ML-DFT-r2SCAN gives SnZn₂GaSi (I4mm) a vF,rms of 10.4 ×10⁵ m/s.
ML-r2SCAN+U predicts that Ba₃Ir₂MnO₉ (Pmm2) has a vF,rms of 1.50 ×10⁵ m/s.
ML-DFT-r2SCAN predicts that La3Sn4Ge8Au9 (P4/mmm) has a vF,rms of 5.74 ×10⁵ m/s.
ML-DFT-r2SCAN predicts that BaLa₄Pd (Pmma) has a vF,rms of 2.35 ×10⁵ m/s.
ML-DFT-r2SCAN predicts that Ti₆CuGa₅ (Cmmm) has a vF,rms of 3.98 ×10⁵ m/s.
ML-DFT-r2SCAN predicts that U2NiSi (Fm-3m) has a vF,rms of 1.72 ×10⁵ m/s.
ML-DFT-r2SCAN gives MgZrSc₁₂V₆ (Cm) a vF,rms of 1.24 ×10⁵ m/s.
ML-DFT-r2SCAN predicts that CaMg2AsAu4 (R-3m) has a vF,rms of 7.52 ×10⁵ m/s.
ML-DFT-r2SCAN gives BaCaAu₂ (P4/mmm) a vF,rms of 6.12 ×10⁵ m/s.
ML-DFT-r2SCAN gives GaBe22 (Fd-3m) a vF,rms of 7.46 ×10⁵ m/s.
ML-DFT-r2SCAN gives B₅Pt₆Zn (C2/m) a vF,rms of 5.44 ×10⁵ m/s.
ML-DFT-r2SCAN predicts that Ag₄Au₅In (P4/mmm) has a vF,rms of 12.0 ×10⁵ m/s.
ML-DFT-r2SCAN gives Ba₂Rh₂Al (P6/mmm) a vF,rms of 4.69 ×10⁵ m/s.
ML-DFT-r2SCAN predicts that LaIn₂Sn (P2₁/m) has a vF,rms of 5.95 ×10⁵ m/s.
ML-DFT-r2SCAN gives CaLa8Ta4 (C2/m) a vF,rms of 2.25 ×10⁵ m/s.
ML-DFT-r2SCAN gives LiGa13 (Fm-3c) a vF,rms of 7.68 ×10⁵ m/s.
ML-DFT-r2SCAN predicts that Mg₁₀Al₁₅Pd₂Rh₃ (P6̄m2) has a vF,rms of 5.56 ×10⁵ m/s.
ML-DFT-r2SCAN predicts that LaCoBi₃ (Cmmm) has a vF,rms of 4.59 ×10⁵ m/s.
ML-DFT-r2SCAN gives Co₃Au₃Ir (P6₃/m) a vF,rms of 4.18 ×10⁵ m/s.
ML-DFT-r2SCAN gives Sc2MnZnC (P4/mmm) a vF,rms of 3.56 ×10⁵ m/s.
ML-DFT-r2SCAN gives Cu₂TaIn (Fm3̄m) a vF,rms of 5.75 ×10⁵ m/s.
ML-DFT-r2SCAN gives Sr2PdGe (Pmn21) a vF,rms of 3.66 ×10⁵ m/s.
ML-DFT-r2SCAN gives Sc₄AuCAs (P1) a vF,rms of 1.83 ×10⁵ m/s.
ML-DFT-r2SCAN gives Mg₂NiRh₃Ge₄ (P3̄m1) a vF,rms of 5.57 ×10⁵ m/s.